Approximate values from a learned model for known or invented materials (not simulated directly).

formula  space group  system  theory  remark  result
amorphous Ta-B-O (cation ratio Ta:B = 91:9)  -  -  ML-r2SCAN with HSE06's shift  a learned potential made the glass; this method failed a lab check  estimated E_Tauc 4.69 eV
strontium molybdate (SrMoO4)  P4/nbm  point defect N_O  ML-HSE06  further charges may be stable  E(0/-) - E_VBM 2.45 eV
SnO monolayer/NiAl(110)  -  -  ML-r2SCAN+rVV10 with HSE06 band edges  this method failed a lab check  n-type Schottky barrier height 1.41 eV
film of LaGa2(10-11) (P6/mmm) on Nb2O5(100) (C2/c)  -  -  ML-r2SCAN+rVV10 with HSE06 band edges  this method failed a lab check  n-type Schottky barrier height 0.24 eV
YMnRuC2  R-3m  -  ML-r2SCAN  -  Drude plasma frequency 3.19 eV
amorphous Si27.2Sr8.7Mg3.5O48.5N12.1  -  -  ML-r2SCAN with HSE06's shift  a learned potential made the glass; this method failed a lab check  estimated E_Tauc 5.50 eV
amorphous Hf85Ti9Zr6 oxide  -  -  ML-r2SCAN+rVV10  a learned potential made the glass  elastic modulus (E) 148 GPa
Sr6Al2Fe3Te2O11  Pbam  temperature: 300 K  ML-r2SCAN  -  κ_L (isotopically pure) 2.56 W/m·K
lanthanum scandate (LaScO3)  P63cm  point defect O_i  ML-HSE06  further charges may be stable  E(+/0) - E_VBM 0.64 eV
WN on a ZnSe(001) substrate  -  -  ML-r2SCAN  -  interfacial energy per unit area (γ_int) -0.66 J/m²
HfTi4C5  I4/m  -  ML-r2SCAN  -  G 190 GPa
Gd2Mg2Co7Ni3  Cm  -  ML-r2SCAN  -  Drude plasma frequency 2.97 eV